Predictions of a model fitted to DFT for real and hypothetical materials

Calculations on ZnScPd4Ga2 (P-6m2) with ML-DFT-r2SCAN yield a mean sound speed of 2.2 km/s. With ML-r²SCAN+rVV10, we obtain for Ba<sub>4</sub>Sb<sub>2</sub>F (I4/mmm, tetragonal) a mean sound speed of 2.1 km/s. With ML-DFT-r2SCAN, we obtain for MgCN<sub>2</sub> (I-42d, tetragonal) a mean sound speed of 3.3 km/s. Calculations on Mn<sub>7</sub>Si<sub>6</sub>SnSb<sub>10</sub> (P4/m, tetragonal) with ML-DFT-r2SCAN yield a mean sound speed of 2.9 km/s. Calculations on SrCa5Al2Bi6Te18 (Cm) with ML-r²SCAN+rVV10 yield a mean sound speed of 1.7 km/s. With ML-DFT-r2SCAN, we obtain for YAgInBi (Pmmm, orthorhombic) a mean sound speed of 1.9 km/s. With ML-DFT-r2SCAN, we obtain for U<sub>2</sub>Ru<sub>2</sub>Sn (P4/mbm, tetragonal) a mean sound speed of 1.8 km/s. Calculations on AgBi2LaS5 (Cmc21) with ML-DFT-r2SCAN yield a mean sound speed of 1.9 km/s.